Surrogate-model predictions

Formula  Functional  Interface separation energy [J/m^2]
cubic Laves phase MgCu$_2$ (111) grown on tetragonal Ta$_5$Ge$_3$ (110)  surrogate r2SCAN+rVV10  3.48